Estimates, from a fitted model

For each compound: ML-estimated highest zone-center phonon frequency [cm⁻¹]; ML-estimated fusion temperature [K]
La₂Se₀.₆S₀.₄O₆ | 1000, 1800
NaCoO₃ | 740, 850
Pm₂Tl₁₅As₃O₁₈ | 720, 980
Na₀.₉₇Ag₀.₀₃I | 120, 870
SrAs₂ (Cmcm) | 240, 1300
Na₂BeBi₂O₅ | 840, 1100
Sc₂Cd₄Fe₄P₂O₁₇ | 940, 1500
Cs₃FeCl₆ | 300, 770
Na₂O₅ (Pnma) | 1200, 550
NiMnBi₂O₆ | 650, 1300
Gd₂Sn₂S₀.₂O₆.₈ | 730, 2100
RhTe₆I₃ | 220, 790
CsGeAsO (I4/mcm) | 760, 990
Pr4Eu2Pd3S14 | 360, 1500
PdS4W | 480, 1100
Sb₂In₆AsP₄B | 570, 1000
BeCd₂Se₃ | 500, 1400
ZnMg2O4 | 680, 1800
Gd₅Sn₉ (P2₁/c) | 170, 1400
YbCoSb | 230, 1500
SmScSe3 | 250, 1700
Ca₀.₉₂Eu₀.₀₈B₆ | 1300, 2500
NdAl₃(LaO₃)₄ (R32) | 760, 2100
K₃AlH₆ | 1400, 800